{"formula": "largely disordered AlFe on an a-HfO2 substrate", "xc": "ML-r2SCAN meta-GGA", "remark": "a learned potential made the glass", "unrelaxed work of separation [J/m²]": 2.63}
{"formula": "BaTh(BO3)2", "sg": "Pmn21", "xc": "ML-HSE06 hybrid DFT", "remark": "without LO-TO splitting", "highest zone-center phonon frequency [cm⁻¹]": 1392}
{"formula": "amorphous Si59K33Mg8 oxide", "xc": "ML-r2SCAN meta-GGA", "remark": "a learned potential made the glass", "static dielectric constant": 5.91}
{"formula": "amorphous Si96Na4 oxide", "xc": "ML-r2SCAN+rVV10", "remark": "a learned potential made the glass", "density [g/cm³]": 2.23}
{"formula": "MgMnSe2", "sg": "Pna2_1, #33", "case": "(110) slab", "xc": "ML-r2SCAN meta-GGA", "ionization potential [eV]": 6.03}
{"formula": "SrCa2CdO4", "sg": "Cmmm, #65", "xc": "ML-r2SCAN+rVV10", "estimated band gap [eV]": 2.98}
{"formula": "a-SrSiO3/4H-SiC interface", "xc": "ML-r2SCAN with hybrid band edges", "remark": "a learned potential made the glass; this method failed a lab check", "electron barrier [eV]": 1.39}
{"formula": "BiN5", "sg": "Cm, #8", "xc": "ML-r2SCAN and r2SCAN+rVV10", "static dielectric constant": 20.7}